Machine-learning estimates, not calculations

Compound; Functional; Remark; W_sep [J/m²]
film of orthorhombic BaH₂(001) on orthorhombic LaAsTe(101); ML-predicted r2SCAN+rVV10; -; 0.92
film of tetragonal TaTe₄(100) on tetragonal Hf₂Si(001); ML-predicted r2SCAN+rVV10; -; 3.02
film of hexagonal MgTe(101̄0) on rhombohedral KHoS₂(101̄4); ML-predicted r2SCAN+rVV10; -; 0.56
I4/mmm NbPd3(112) on R-3m Sb2Te2Se(0001); ML-predicted r2SCAN+rVV10; this method failed a lab check: work of separation; 1.37
film of triclinic HfZrO₄(001) [baddeleyite (001)] on rhombohedral InF₃(101̄4); ML-predicted r2SCAN+rVV10; -; 1.89
film of rock-salt PaN(100) on orthorhombic K₂PtS₂(001); ML-predicted r2SCAN+rVV10; this method failed a lab check: work of separation; 0.83
film of wurtz-stannite Cu₂CdSiS₄(010) on α-Li₃N(112̄0); ML-predicted r2SCAN+rVV10; -; 1.57
Pm-3m LaMg(110) on Fm-3m HfN(100); ML-predicted r2SCAN+rVV10; -; 1.82
Pmmm KAuO2(001) on Fm-3m HfO2(111); ML-predicted r2SCAN+rVV10; -; 0.34
Pm-3n Nb3Pt(100) on Fm-3m PrH2(110); ML-predicted r2SCAN+rVV10; -; 2.42
film of cubic YP(100) on antifluorite K₂Te(110); ML-predicted r2SCAN+rVV10; this method failed a lab check: work of separation; 0.46
film of α-Pt₂Si(101) on fcc Ag(111); ML-predicted r2SCAN+rVV10; -; 2.38
Be(0001)/ThO₂(111); ML-predicted r2SCAN+rVV10; this method failed a lab check: a work of adhesion's change between two substrates; 1.04
film of monoclinic Pt₆Si₅(001) on hexagonal CaIn₂P₂(0001); ML-predicted r2SCAN+rVV10; this method failed a lab check: work of separation; 2.39
film of tetragonal CuAu(110) on B2 TbMg(110); ML-predicted r2SCAN+rVV10; -; 2.86
film of orthorhombic IrSi(011) on orthorhombic NiSi(001); ML-predicted r2SCAN+rVV10; -; 3.21
film of pyrite-type PdAs₂(100) on cubic LiBr(100); ML-predicted r2SCAN+rVV10; this method failed a lab check: work of separation; 0.3
Im-3m Fe(110) on P42/mnm MgH2(110); ML-predicted r2SCAN+rVV10; this method failed a lab check: work of separation; 2.26
film of bcc Li(100) on cubic Pd₃Sn(111); ML-predicted r2SCAN+rVV10; -; 2.08
P63/mmc Os(10-10) on Aem2 Bi2TeO5(100); ML-predicted r2SCAN+rVV10; this method failed a lab check: work of separation; 1.37
film of hexagonal PtSb(101̄0) on cubic LaRu₂(100); ML-predicted r2SCAN+rVV10; -; 2.54
film of orthorhombic Pb₂OClF(010) on cubic CaS(100); ML-predicted r2SCAN+rVV10; -; 0.44
film of hexagonal TaS₂(0001) on trigonal La₂O₃(0001); ML-predicted r2SCAN+rVV10; this method failed a lab check: work of separation; 0.69
film of cubic Nb₃Ge(110) on tetragonal WO₃(001); ML-predicted r2SCAN+rVV10; this method failed a lab check: work of separation; 2.54